Machine-learning estimates, not calculations

4H-carborundum [P6_3mc, hexagonal], Fe-Mg pair (Fe_i–Mg_Si) by ML-DFT-HSE06 => binding energy (positive if they attract) (Mg_Si(0) + Fe_i(+2) → Mg_Si–Fe_i(+2)) 1.48 eV
theta-aluminum(III) oxide, N-Ag pair (NO–AgAl) by ML-predicted DFT-HSE06 => binding energy (positive if they attract) (Ag_Al(0) + N_O(+2) → Ag_Al–N_O(+2)) 3.14 eV
polar orthorhombic hafnium(IV) oxide [Pca2_1, orthorhombic], Ta-Sn pair (TaHf–SnHf) by surrogate DFT-HSE06 => binding energy (positive if they attract) (Sn_Hf(-2) + Ta_Hf(-2) → Sn_Hf–Ta_Hf(-4)) -0.18 eV
rhombohedral LaAlO3 [R-3c], As on Al's site next to Fe on Al's site by surrogate DFT-HSE06 => binding energy (positive if they attract) (between neutral defects) 0.15 eV